Values estimated by a neural network for possibly hypothetical materials:

RbFeTe2 in I-42d; ML-HSE06, on the structure from r2SCAN+rVV10; electronic permittivity in HSE06 6.79